Ti6Mn2Nb3Mo in P2/c, no. 13
functional: ML-r²SCAN
plasma frequency ωp: 2.78 eV

Sc12Ti6Cu2Hg9O44 in P2_13, no. 198
functional: ML-r2SCAN+U
hole effective mass mh*: 10.9 m0

NbRuBe in Pnma, no. 62, Be_{i} diffusion, path: the easiest
functional: ML-r2SCAN on a learned potential's paths
migration barrier: 0.71 eV

Nd3Ho9N4O12 in Aea2, no. 41
functional: ML-r²SCAN
static relative permittivity: 19.4